Approximate values: calculated results with some random noise added.

With the approximate r2SCAN (VASP, relaxed) functional, the E_seg relative to the bulk for Se for Si in the film (site 9, with 5 Ti and 1 Si as neighbours) at a contact of amorphous Ti0.50Si0.50 on Si, sample 10 works out to -1.5 eV.
This section concerns the Ga-doped a-Ti₀.₅₀(Si,Ge)0.50 contact on Si₀.₅Ge₀.₅ (sample 7, dopant on Si site 1 in the film, next to 1 Ge + 3 Si), whose E_seg relative to the bulk in approximate r2SCAN (VASP, relaxed) is about 0.34 eV.
Based on approximate r2SCAN (VASP, relaxed), the E_seg relative to the bulk for the boron impurity replacing the silicon atom at site 4 (surrounded by 2 Ti and 3 Si) in atomic plane 2 of sample 13 of an amorphous Ti₀.₅₀(Si,Ge)0.50 contact to Si₀.₅Ge₀.₅ is estimated at about 0.3 eV.
Using approximate HSE06 (VASP, unrelaxed), we find that the E_seg relative to the bulk for substitutional S on Si site 3 (2 Ge and 2 Si neighbours) in plane 4 of the a-Ti₀.₅₀(Si,Ge)0.50/Si₀.₅Ge₀.₅ contact (wide sample 3) is -0.8 eV.
For indium replacing silicon at site 3 (surrounded by 1 Mo and 4 Si) in atomic plane 2 of sample 1 of an amorphous Mo₀.₃₃Si₀.₆₇ contact on silicon, the E_seg relative to the bulk at the approximate HSE06+SOC level of theory is about -2.00 eV.
Going by approximate r2SCAN (VASP, relaxed, force limit: 0.01, spin orbit: False), the E_seg relative to the bulk for Sb for Si in plane 3 (site 1, with 4 Si as neighbours) at a contact of amorphous Ti0.50Si0.50 on Si, sample 7 should be -0.1 eV.
For the E_seg relative to the bulk for an amorphous Ti₀.₅₀Si₀.₅₀ contact on Si (sample 3) with B in place of the Si atom at site 2 in the film (adjacent to 4 Ti and 4 Si), the approximate HSE06+SOC value is about -0.60 eV.
[approximate r2SCAN (VASP, relaxed)] The E_seg relative to the bulk for wide sample 2 of the Si₀.₅Ge₀.₅/amorphous Ti₀.₅₀(Si,Ge)0.50 junction with Ge replaced by S at site 7 of atomic plane 1 (neighbour shell of 3 Ti, 1 Ge and 2 Si) is -2.06 eV.
In the case of Sb for Si in plane 1 (site 4, with 2 Ti and 2 Si as neighbours) at a contact of amorphous Ti0.50Si0.50 on Si, sample 8, the E_seg relative to the bulk from approximate HSE06+SOC is about -1.8 eV.
